Rough figures, taken from calculations and perturbed at random.

For the barrier height Φ_Bp of the interface between Au3Zn and 3C-SiC (110) (remark: this method failed its lab check), approximate r2SCAN with HSE06 band edges yields 1.09 eV.
Approximate r2SCAN with HSE06 band edges barrier height Φ_Bp for the interface between NbB and diamond (100) (remark: this method failed its lab check): about 0.84 eV.
For reference, the approximate r2SCAN+rVV10 with HSE06 band edges barrier height Φ_Bp for tetragonal CoSn2 (101) deposited on wurtzite-stannite Cu2HgSiSe4 (010) (remark: this method failed a lab check: a barrier's change between two metals on one substrate) is about 0.87 eV.
The approximate r2SCAN+rVV10 with HSE06 band edges prediction for the barrier height Φ_Bp of rutile-type IrO2 (100) deposited on orthorhombic ZrGeTe4 (010) (remark: this method failed a lab check: a barrier's change between two metals on one substrate) is -0.41 eV.
The barrier height Φ_Bp obtained with approximate r2SCAN with HSE06 band edges for TaB2 on Ge(110) (remark: this method failed its lab check) is about 0.22 eV.
Note that the approximate r2SCAN with HSE06 band edges barrier height Φ_Bp for the interface between NbAl3 and Ge (111) (remark: this method failed its lab check) is -0.12 eV.
Property: barrier height Φ_Bp; system: R-3m Sb(0001) on P42/mnm GeO2(100) (remark: this method failed a lab check: a barrier's change between two metals on one substrate); approximate r2SCAN+rVV10 with HSE06 band edges value: about 4.14 eV.
Approximate r2SCAN with HSE06 band edges barrier height Φ_Bp for the interface between ScFe2 and GaN (000-1) (remark: this method failed its lab check): 2.56 eV.
In the case of the interface between NbIr and Ge (111) (remark: this method failed its lab check), the barrier height Φ_Bp from approximate r2SCAN with HSE06 band edges is about -0.12 eV.
What does approximate r2SCAN+rVV10 with HSE06 band edges give for the barrier height Φ_Bp of the Au (100)/WS2 monolayer contact (remark: this method failed a lab check: a barrier's change between two contacts, against spectra)? 1.26 eV.
